Surrogate-model predictions

When tetragonal AgGaSe2 (103) with a cubic CaO (100) overlayer is calculated with ML-predicted r²SCAN+rVV10, the work of separation is 0.53 J/m². We ran ML-predicted r²SCAN+rVV10 on cubic LuRh2 (110) with a hexagonal MoC (11-20) overlayer and found that its work of separation is 4.11 J/m². When chalcopyrite CaGeN2 (001) with a cubic Yb (100) overlayer is calculated with ML-predicted r²SCAN+rVV10 (remark: this method failed a lab check: work of separation), the work of separation is 2.33 J/m². We ran ML-predicted r²SCAN+rVV10 on Au (111) on NbC (001) (remark: this method has passed no lab check, and failed one on pairs that react) and found that its work of separation is 1.7 J/m². When Ce (001) on HfGeO4 (112) is calculated with ML-predicted r²SCAN+rVV10 (remark: this method failed a lab check: a work of adhesion's change between two substrates), the work of separation is 3.07 J/m². When orthorhombic GdAlO3 (110) with a grossite CaAl4O7 (100) overlayer is calculated with ML-predicted r²SCAN+rVV10, the work of separation is 2.61 J/m². We ran ML-predicted r²SCAN+rVV10 on trigonal CaMg2Bi2 (0001) with a monoclinic Co2Al9 (101) overlayer (remark: this method failed a lab check: work of separation) and found that its work of separation is 1.44 J/m². When orthorhombic MgTe2O5 (001) with a C49 ZrSi2 (010) overlayer is calculated with ML-predicted r²SCAN+rVV10 (remark: this method failed a lab check: work of separation), the work of separation is 2.33 J/m². We ran ML-predicted r²SCAN+rVV10 on rhombohedral KNdS2 (0001) with a cubic CdF2 (111) overlayer and found that its work of separation is 0.38 J/m². When tetragonal NbPd3 (101) with an orthorhombic Pd2B (110) overlayer is calculated with ML-predicted r²SCAN+rVV10, the work of separation is 3.78 J/m². We ran ML-predicted r²SCAN+rVV10 on tetragonal NiF2 (100) with an orthorhombic W2C (101) overlayer (remark: this method failed a lab check: work of separation) and found that its work of separation is 1.3 J/m². When Cu3Au (111) on rutile-type GeO2 (110) is calculated with ML-predicted r²SCAN+rVV10 (remark: this method failed a lab check: a work of adhesion's change between two substrates), the work of separation is 1.1 J/m². When I4/mcm Zr2Si(101) on P-3m1 ZrS2(0001) is calculated with ML-predicted r²SCAN+rVV10 (remark: this method failed a lab check: work of separation), the work of separation is 1.64 J/m². We ran ML-predicted r²SCAN+rVV10 on CuAu (101) on PbWO4 (001) (remark: this method failed a lab check: a work of adhesion's change between two substrates) and found that its work of separation is 0.63 J/m². We ran ML-predicted r²SCAN+rVV10 on Ccce AuSn4(010) on P4/nmm BaHfN2(001) (remark: this method failed a lab check: work of separation) and found that its work of separation is 0.9 J/m². When cubic ScPd3 (100) with a bcc Ta (100) overlayer is calculated with ML-predicted r²SCAN+rVV10, the work of separation is 4.31 J/m². We ran ML-predicted r²SCAN+rVV10 on TaN (10-10) (P-6m2) with an orthorhombic Ru2Si (100) overlayer and found that its work of separation is 3.09 J/m². When trigonal MgO2H2 (0001) with a monoclinic V2Se9 (110) overlayer is calculated with ML-predicted r²SCAN+rVV10, the work of separation is 0.23 J/m². When hexagonal GaN (11-20) with a tetragonal Pt3Ge (112) overlayer is calculated with ML-predicted r²SCAN+rVV10 (remark: this method failed a lab check: work of separation), the work of separation is 2.14 J/m². We ran ML-predicted r²SCAN+rVV10 on cubic AcH2 (110) with a cubic HoTe (100) overlayer and found that its work of separation is 0.99 J/m². We ran ML-predicted r²SCAN+rVV10 on tetragonal GeO2 (100) with a rock-salt LiI (111) overlayer and found that its work of separation is 0.46 J/m². When CsCl-type PrCd (110) with a tetragonal NbAs (103) overlayer is calculated with ML-predicted r²SCAN+rVV10, the work of separation is 2.03 J/m². We ran ML-predicted r²SCAN+rVV10 on Ta(110) on TiSi2(111) (C54 structure) (remark: this method has passed no lab check, and failed one on pairs that react) and found that its work of separation is 4.04 J/m². When Hf (0001) on Mg-ended KMgF3 (001) is calculated with ML-predicted r²SCAN+rVV10 (remark: this method failed a lab check: a work of adhesion's change between two substrates), the work of separation is 0.88 J/m². When P21/c MoO2(010) on Pm-3m SmRh(111) is calculated with ML-predicted r²SCAN+rVV10, the work of separation is 2.59 J/m². When rhombohedral Te4O9 (0001) with a β-BeO2H2 (101) overlayer is calculated with ML-predicted r²SCAN+rVV10, the work of separation is 0.43 J/m². When P21/m NbSe3(001) on Pm-3n W(100) is calculated with ML-predicted r²SCAN+rVV10, the work of separation is 3.04 J/m². We ran ML-predicted r²SCAN+rVV10 on P4/mbm V3B2(201) on P21/m Ta2Se3(10-1) and found that its work of separation is 1.68 J/m². We ran ML-predicted r²SCAN+rVV10 on cubic NaBr (110) with a cubic ZnAl2O4 (110) overlayer and found that its work of separation is 0.71 J/m². We ran ML-predicted r²SCAN+rVV10 on La (001) on Zr-ended SrZrO3 (101) (remark: this method failed a lab check: a work of adhesion's change between two substrates) and found that its work of separation is 1.68 J/m². When hexagonal InN (10-10) with a monoclinic TaS3 (10-1) overlayer is calculated with ML-predicted r²SCAN+rVV10 (remark: this method failed a lab check: work of separation), the work of separation is 0.56 J/m². We ran ML-predicted r²SCAN+rVV10 on L12 HfIr3 (111) with a fcc Pt (111) overlayer and found that its work of separation is 5.35 J/m².